Machine-learning estimates, not calculations

## cubic TaC(100)/tetragonal BaNb4O6(001) interface
ML-predicted r²SCAN+rVV10 results
ideal work of separation: 1.17 J/m^2

## hexagonal Hf5Al3N(10-10)/orthorhombic SrHfO3(001) interface
ML-predicted r²SCAN+rVV10 results
remark: this method failed a lab check: work of separation
ideal work of separation: 1.81 J/m^2

## cubic TaIr3(100)/cubic TlBr(110) interface
ML-predicted r²SCAN+rVV10 results
remark: this method failed a lab check: work of separation
ideal work of separation: 1.27 J/m^2

## Cmcm ZrTe5(010) on R-3m RbLuSe2(0001)
ML-predicted r²SCAN+rVV10 results
remark: this method failed a lab check: work of separation
ideal work of separation: 0.44 J/m^2

## tetragonal WB(001)/cubic TiC(100) interface
ML-predicted r²SCAN+rVV10 results
ideal work of separation: 4.32 J/m^2

## Pt(111) coating on BaF2(110)
ML-predicted r²SCAN+rVV10 results
remark: this method failed a lab check: a work of adhesion's change between two substrates
ideal work of separation: 0.49 J/m^2

## trigonal Li2CeP2(0001)/half-Heusler LiAlGe(110) interface
ML-predicted r²SCAN+rVV10 results
ideal work of separation: 0.62 J/m^2

## hexagonal YGa2(0001)/rhombohedral KNdTe2(0001) interface
ML-predicted r²SCAN+rVV10 results
remark: this method failed a lab check: work of separation
ideal work of separation: 0.49 J/m^2

## tetragonal Y2BiO2(001)/body-centered cubic K(110) interface
ML-predicted r²SCAN+rVV10 results
ideal work of separation: 1.14 J/m^2

## L12 PaIr3(110)/hexagonal WC(10-10) interface
ML-predicted r²SCAN+rVV10 results
ideal work of separation: 4.88 J/m^2

## monoclinic Pb2O3(100)/orthorhombic PrScO3(100) interface
ML-predicted r²SCAN+rVV10 results
ideal work of separation: 1.51 J/m^2

## hexagonal MoP(0001)/cubic CoGa(110) interface
ML-predicted r²SCAN+rVV10 results
ideal work of separation: 4.37 J/m^2

## bct In(110)/cubic InP(110) interface
ML-predicted r²SCAN+rVV10 results
remark: this method failed a lab check: work of separation
ideal work of separation: 0.9 J/m^2

## orthorhombic Mo2C(101)/stannite-type Cu2CdGeTe4(103) interface
ML-predicted r²SCAN+rVV10 results
remark: this method failed a lab check: work of separation
ideal work of separation: 2.51 J/m^2

## orthorhombic BaPd(010)/hexagonal MgTe(10-10) interface
ML-predicted r²SCAN+rVV10 results
remark: this method failed a lab check: work of separation
ideal work of separation: 1 J/m^2

## cubic PdCu3(100)/cubic SrMg(100) interface
ML-predicted r²SCAN+rVV10 results
ideal work of separation: 2.58 J/m^2

## cubic MgAu(110)/hexagonal FeSn(0001) interface
ML-predicted r²SCAN+rVV10 results
ideal work of separation: 2.32 J/m^2

## AlB2-type ThNi2(10-10)/cubic PbTiO3(100) interface
ML-predicted r²SCAN+rVV10 results
remark: this method failed a lab check: work of separation
ideal work of separation: 3.45 J/m^2

## orthorhombic PdSi(111)/rutile-type IrO2(110) interface
ML-predicted r²SCAN+rVV10 results
ideal work of separation: 2.93 J/m^2

## P63/mmc Sm(0001) on P63mc ZnO(10-10)
ML-predicted r²SCAN+rVV10 results
remark: this method failed a lab check: work of separation
ideal work of separation: 2.58 J/m^2

## orthorhombic BaAg2(011)/tetragonal MoB(001) interface
ML-predicted r²SCAN+rVV10 results
ideal work of separation: 1.85 J/m^2

## Fd-3m NdMg2(111) on Pm-3m Cu3Au(111)
ML-predicted r²SCAN+rVV10 results
ideal work of separation: 2.42 J/m^2

## hexagonal Nb3S4(10-10)/D03 Fe3Si(111) interface
ML-predicted r²SCAN+rVV10 results
ideal work of separation: 2.45 J/m^2

## cubic Ca(111)/tetragonal SrWO4(112) interface
ML-predicted r²SCAN+rVV10 results
remark: this method failed a lab check: work of separation
ideal work of separation: 1.23 J/m^2